Estimated by a model fitted to DFT

Task: estimate the estimated r2SCAN+rVV10 result for I4/mmm TiH2(101) on Fm-3m Au(110).
Answer: work of separation W_sep 2.1 J/m2

Q: What does estimated r2SCAN+rVV10 give for VH2(111) deposited on Fe4N(111)?
A: The work of separation W_sep is 3.87 J/m2.

Q: What does estimated r2SCAN+rVV10 give for hexagonal Co(0001) deposited on Cr2AlC(10-10)?
A: The work of separation W_sep is 2.63 J/m2.

Task: estimate the estimated r2SCAN+rVV10 result for P4/mmm FePt(001) on Pm-3m SrHg(110).
Answer: work of separation W_sep 2.55 J/m2

Task: estimate the estimated r2SCAN+rVV10 result for V6Si5(110) deposited on Sr(10-10).
Answer: work of separation W_sep 2.15 J/m2

Q: What does estimated r2SCAN+rVV10 give for ZrIr3(110) deposited on Bi2Al4O9(100) (remark: this method failed a lab check: work of separation)?
A: The work of separation W_sep is 2.07 J/m2.

Task: estimate the estimated r2SCAN+rVV10 result for Pm-3m TmAu(110) on R3m InSe(0001) (remark: this method failed a lab check: work of separation).
Answer: work of separation W_sep 1.12 J/m2

Q: What does estimated r2SCAN+rVV10 give for BiO2(100) deposited on Si3Ge(112) [diamond structure (110)]?
A: The work of separation W_sep is 2.24 J/m2.

Q: What does estimated r2SCAN+rVV10 give for WSi2(110) deposited on Nb3Sn(100)?
A: The work of separation W_sep is 3.64 J/m2.

Q: What does estimated r2SCAN+rVV10 give for Fm-3m Co2FeAl(100) on P4/nmm LaOF(001) (remark: this method failed a lab check: work of separation)?
A: The work of separation W_sep is 1.14 J/m2.

Q: What does estimated r2SCAN+rVV10 give for Cmcm NiB(110) on Pa-3 PdAs2(110)?
A: The work of separation W_sep is 2.15 J/m2.

Task: estimate the estimated r2SCAN+rVV10 result for BaAgP(10-10) deposited on MgF2(100).
Answer: work of separation W_sep 0.32 J/m2

Q: What does estimated r2SCAN+rVV10 give for Pnma NiSi(011) on I41/a ZrGeO4(112) (remark: this method failed a lab check: work of separation)?
A: The work of separation W_sep is 1.9 J/m2.

Task: estimate the estimated r2SCAN+rVV10 result for RbIO3(11-20) deposited on monoclinic Ga2O3(100).
Answer: work of separation W_sep 0.52 J/m2

Task: estimate the estimated r2SCAN+rVV10 result for SnO2(100) deposited on Ga3PO7(11-20).
Answer: work of separation W_sep 1.29 J/m2

Q: What does estimated r2SCAN+rVV10 give for Mg2V2O7(001) deposited on Na2S(111)?
A: The work of separation W_sep is 0.5 J/m2.

Task: estimate the estimated r2SCAN+rVV10 result for BAs(110) deposited on RuSi(110).
Answer: work of separation W_sep 2.52 J/m2

Task: estimate the estimated r2SCAN+rVV10 result for I41/a HfGeO4(001) on R-3m BaTiF6(01-12).
Answer: work of separation W_sep 1.07 J/m2

Q: What does estimated r2SCAN+rVV10 give for Ru5Si3(100) deposited on RbF(100) (remark: this method failed a lab check: work of separation)?
A: The work of separation W_sep is 0.63 J/m2.

Q: What does estimated r2SCAN+rVV10 give for CaCN2(11-20) deposited on FeP2(101)?
A: The work of separation W_sep is 0.87 J/m2.

Task: estimate the estimated r2SCAN+rVV10 result for Au(111) deposited on ZrSi2(021).
Answer: work of separation W_sep 2.44 J/m2

Task: estimate the estimated r2SCAN+rVV10 result for Nb(100) deposited on Ba2ZnSb2(010) (remark: this method failed a lab check: work of separation).
Answer: work of separation W_sep 1.24 J/m2

Q: What does estimated r2SCAN+rVV10 give for MgSc2S4(100) deposited on Cu3NbS4(100)?
A: The work of separation W_sep is 0.59 J/m2.

Task: estimate the estimated r2SCAN+rVV10 result for Pmmn Cu3Al(021) on I4/mcm Zr2Ni(211).
Answer: work of separation W_sep 3.58 J/m2